Machine-learning estimates for materials that may not exist (not simulated directly).

Crystal, Symmetry, Case, Method, Result
ordered HgSe0.75S0.25, Pmn21, -, ML-r²SCAN+rVV10, imaginary part of the interband dielectric function at 0.5 eV 4.13
Pd5As2, C2/c, -, ML-DFT (r2SCAN), atomic volume 15.8 Å³ per atom
Al8AuGa3, P-6m2, -, ML-DFT (r2SCAN), mass per unit volume 5.16 g/cm³
CuTb2KSe4, Cmcm, -, ML-DFT (r2SCAN), largest phonon frequency in the Brillouin zone 223 cm-1
Ba3BO4F, I4/mcm, T/K = 300, ML-DFT (r2SCAN), lattice thermal conductivity along [001] 1.07 W m⁻¹ K⁻¹
AlPd3Sc2, P63/mmc, -, ML-DFT (r2SCAN), average interband ε₂ between 800 and 2500 nm 42.5
Al2KBTe2O11, P-1, -, ML-r²SCAN shifted to the HSE06 gap, birefringence Δn at 589 nm 0.042
Ba3Al2As3P, P21, -, ML-r²SCAN+rVV10, highest Γ-point LO phonon wavenumber 398 cm-1
Sn6PdBa, P4/mmm, -, ML-DFT (r2SCAN), cohesive energy Ec 3.51 eV per atom
TaN-ended ε-TaN-structured TaN(0001) with a Li(110) overlayer, -, -, ML-r²SCAN+rVV10, interfacial distance 1.34 Å
TiMgLi2S4, P63, -, ML-DFT (r2SCAN), highest LO frequency of the IR-active modes 492 cm-1
KMnSe2O8, P-1, -, ML-r²SCAN shifted to the HSE06 gap, threshold energy for direct absorption of 1 per micrometer 3.36 eV